Neural-network predictions for possibly hypothetical materials

We ran ML-r²SCAN+rVV10 on Pd5GeTe2 (I4/mmm) and found that its shear modulus is 28 GPa. When LaIrNO (P4/nmm) is calculated with ML-r²SCAN, the formation energy from the elements is -1.7 eV per atom. We ran ML-GGA-PBEsol on the (301) surface of Ca2RhSi2 (P4/mbm) and found that its surface energy γ is 1.2 J/m^2. When MnZn3Ni2O6 (Pna21) is calculated with ML-HSE, the estimated band gap is 2.1 eV.